Machine-learning estimates, not calculations

Calculations on P6/mmm LaZn5(0001) on P-6m2 NbN(10-10) with surrogate r²SCAN+rVV10 yield a work of separation of 2.1 J/m².

With surrogate r²SCAN+rVV10, we obtain for cubic LaH₂(111) on top of cubic Co₂MnSi(111) a work of separation of 3.3 J/m².

Calculations on cubic GeTe(100) on top of spinel ZnCr₂O₄(100) with surrogate r²SCAN+rVV10 yield a work of separation of 1.2 J/m².

With surrogate r²SCAN+rVV10, we obtain for orthorhombic InS(101) on top of tetragonal BaTe₂(101) a work of separation of 0.6 J/m².

Calculations on hexagonal NbN(10-12) on top of tetragonal BaHfN₂(001) with surrogate r²SCAN+rVV10 (remark: this method failed a lab check: work of separation) yield a work of separation of 2.3 J/m².

With surrogate r²SCAN+rVV10, we obtain for the Cd(0001)/C-terminated WC(0001) interface (remark: this method has passed no lab check, and failed one on pairs that react) a work of separation of 2 J/m².

With surrogate r²SCAN+rVV10, we obtain for orthorhombic CuTe(001) on top of cubic CoSi(100) a work of separation of 0.9 J/m².

With surrogate r²SCAN+rVV10, we obtain for P63/mmc Be(10-11) on Pm-3m SrZrO3(100) (remark: this method failed a lab check: work of separation) a work of separation of 1.7 J/m².

With surrogate r²SCAN+rVV10, we obtain for tetragonal TaO₂(110) on top of hexagonal Tb(10-10) a work of separation of 3.3 J/m².

With surrogate r²SCAN+rVV10, we obtain for orthorhombic Pd₃S(001) on top of trigonal Se(10-10) (remark: this method failed a lab check: work of separation) a work of separation of 1.5 J/m².

Calculations on C15 PrMg₂(110) on top of cubic TiN(100) with surrogate r²SCAN+rVV10 yield a work of separation of 1.7 J/m².

Calculations on tetragonal Sr₄P₂O(101) on top of trigonal Ge₂As₂Te₅(0001) with surrogate r²SCAN+rVV10 yield a work of separation of 0.7 J/m².

Calculations on tetragonal Hf₃Ge₂(111) on top of cubic CoAl(100) with surrogate r²SCAN+rVV10 yield a work of separation of 5.1 J/m².

With surrogate r²SCAN+rVV10, we obtain for Cmcm YGe3(010) on Pm-3m SrMg(110) a work of separation of 2.1 J/m².

Calculations on D03 Fe₃Al(100) on top of fcc Co(111) with surrogate r²SCAN+rVV10 yield a work of separation of 4.7 J/m².

With surrogate r²SCAN+rVV10, we obtain for fluorite-type NiSi₂(111) on top of cubic Ba₃SnO(111) a work of separation of 2 J/m².

Calculations on cubic GaAs(110) on top of tetragonal Cu₂S(101) with surrogate r²SCAN+rVV10 yield a work of separation of 0.7 J/m².

Calculations on the CoAl(110)/4H-type SiC(10−10) interface with surrogate r²SCAN+rVV10 (remark: this method failed its lab check) yield a work of separation of 3 J/m².

Calculations on bcc Ta(100) on top of rhombohedral ScBO₃(10-14) with surrogate r²SCAN+rVV10 (remark: this method failed a lab check: work of separation) yield a work of separation of 1.3 J/m².

With surrogate r²SCAN+rVV10, we obtain for tetragonal Sn(101) on top of B2 PrMg(110) a work of separation of 1.9 J/m².

With surrogate r²SCAN+rVV10, we obtain for P4/mmm MnPt(110) on P4mm BaTiO3(210) (remark: this method failed a lab check: work of separation) a work of separation of 1.7 J/m².

With surrogate r²SCAN+rVV10, we obtain for α-Pt₂Si(100) on top of hexagonal PdTe(10-10) a work of separation of 1.5 J/m².

Calculations on P-3m1 SrZn2P2(10-11) on Fm-3m CaS(100) with surrogate r²SCAN+rVV10 yield a work of separation of 0.8 J/m².

Calculations on trigonal Ta₂C(0001) on top of bcc K(100) with surrogate r²SCAN+rVV10 yield a work of separation of 1 J/m².